Q: What does ML-DFT (r2SCAN) give for Mg₂Ge₃Se₃S₂ in #4?
A: The shear elastic modulus is 19.5 GPa.

Q: What does ML-DFT (r2SCAN) give for BaHf₂As₃ in #164?
A: The shear elastic modulus is 54 GPa.

Task: estimate the ML-DFT (r2SCAN) result for Ti₆ZnAl₃ in #65.
Answer: shear elastic modulus 66 GPa

Q: What does ML-r²SCAN+rVV10 give for Co3NTe in P63/mmc?
A: The shear elastic modulus is 50 GPa.

Q: What does ML-DFT (r2SCAN) give for Nb₂Ga₅Ge in #115?
A: The shear elastic modulus is 88 GPa.

Q: What does ML-DFT (r2SCAN) give for FePd4Au in P4/mmm?
A: The shear elastic modulus is 53 GPa.

Q: What does ML-r²SCAN+rVV10 give for Ca₃Al₈Fe₆Si₁₂ in #2?
A: The shear elastic modulus is 81 GPa.

Q: What does ML-r²SCAN+rVV10 give for KNaCu₆S₄ in #8?
A: The shear elastic modulus is 19.2 GPa.

Task: estimate the ML-DFT (r2SCAN) result for TmGaS3 in Pnma.
Answer: shear elastic modulus 29.2 GPa

Task: estimate the ML-DFT (r2SCAN) result for Ti₂Fe₇ in #12.
Answer: shear elastic modulus 76 GPa

Q: What does ML-DFT (r2SCAN) give for Y₄TeSe₅ in #12?
A: The shear elastic modulus is 22.4 GPa.

Q: What does ML-DFT (r2SCAN) give for Nb2InB3 in Cmcm?
A: The shear elastic modulus is 106 GPa.